Estimates from a network trained on simulations for known or invented materials

magnesium manganese cobalt oxide MgMnCo3O8 (P2/c) by ML-r2SCAN+U => shear modulus μ 77 GPa
Y-Hf compound YHf2 (I-43m) by ML-r²SCAN => shear modulus μ 40.5 GPa